Machine-learning estimates, not calculations

baddeleyite-type HfO2, Se on O's site next to interstitial Cu
functional: surrogate HSE06
charge-conserving binding energy for Se_O(+4) + Cu_i(+2) → Se_O–Cu_i(+6): -1.38 eV

cubic InP (space group F-43m), P_In-Ti_In pair
functional: surrogate HSE06
binding energy (positive if they attract) (P_In(+2) + Ti_In(+1) → P_In–Ti_In(+3)): -0.5 eV

wurtzite AlN, single Mn interstitial adjacent to Fe occupying one Al site
functional: ML-HSE06
binding energy for Fe_Al(-1) + Mn_i(0) → Fe_Al–Mn_i(-1): 0.85 eV

Hf0.5Zr0.5O2 in hafnia's polar orthorhombic form, with Hf and Zr in alternate (001) planes, substitutional strontium on the hafnium sublattice beside indium replacing a hafnium atom
functional: estimated HSE06
equilibrium binding energy at the conduction band's bottom: -0.26 eV

alpha-quartz SiO2, Zr on Si's site next to interstitial Si
functional: surrogate HSE06
binding energy (positive if they attract) (between neutral defects): 0.98 eV

rutile SnO2, B on the Sn sublattice next to Be occupying one Sn site
functional: ML-HSE06
binding energy (positive if they attract) (B_Sn(0) + Be_Sn(0) → B_Sn–Be_Sn(0)): 1.36 eV

β-Ga2O3, Be_Ga-Co_i pair
functional: surrogate HSE06
binding energy with pair and constituents neutral: 4.03 eV

beta-Si₃N₄, defect pair of interstitial vanadium and an oxygen-for-nitrogen substitution
functional: estimated HSE06
association energy for Fermi energy at mid-gap (positive = bound): 0.03 eV